Estimates for ideal, clean interfaces

1. Re(0001) [P63/mmc]/Mg(10-11) [P63/mmc] stack: ML-predicted r2SCAN+rVV10 work of separation 2.95 J/m²
2. LaPt2(111) [Fd-3m]/Ca2Pt3O8(0001) [R-3m] stack: ML-predicted r2SCAN+rVV10 (remark: this method failed a lab check: work of separation) work of separation 2.52 J/m²
3. ThRh3(100) [Pm-3m]/Pd3Sn(100) [Pm-3m] stack: ML-predicted r2SCAN+rVV10 work of separation 4.45 J/m²
4. PdGe(101) [Pnma]/Ti2O(01-11) [P-3m1] stack: ML-predicted r2SCAN+rVV10 work of separation 2.84 J/m²